Approximate values from a learned model for materials that may not exist (not calculations)

crystal, symmetry, method, remark, result
tetragonal Al2 Ce3, "P4_2/mnm, #136", ML-r²SCAN, -, orientation-averaged linear expansion coefficient α(300 K) 11.9 ppm/K
KNaS2, Cmmm, ML-r²SCAN+rVV10, without LO-TO splitting, maximum zone-center phonon frequency (no LO-TO splitting) 459 cm⁻¹
Ag5I2F3, C2/m, ML-HSE, -, predicted VBM–CBM gap 1.67 eV
trigonal O8 P2 Rb1 U1, "P-3m1, #164", ML-r²SCAN+U, -, shear modulus μ 24.4 GPa